Estimates for ideal, clean interfaces

ML-r²SCAN+rVV10 gives Fd-3m LaNi2(100) on R-3m Sb(0001) a work of separation (WoS) of 1.77 J m-2.
ML-r²SCAN+rVV10 gives a Hf(10-10) (P6_3/mmc)/BiVO4(11-1) (C2/c) stack (remark: this method failed a lab check: work of separation) a work of separation (WoS) of 3.28 J m-2.